{"formula": "AgCo₃Se₂O₁₄H₆", "sg": "R-3m", "xc": "ML-DFT-HSE06", "optical permittivity ε_opt": 3.16}